These calculated values have been blurred a little, so none is exact

formula, system, functional, remark, result
monoclinic HfO2, complex of Ti occupying one Hf site and Si substituting for Hf at nearest-neighbour separation, approximate HSE06, -, ε(-1/-2) − E_V 4.16 eV
theta-Al2O3, complex of the oxygen vacancy and a vacant oxygen site, approximate HSE06, at or just beyond a band edge in HSE06, location of ε(-1/-2) above the valence band edge 6.8 eV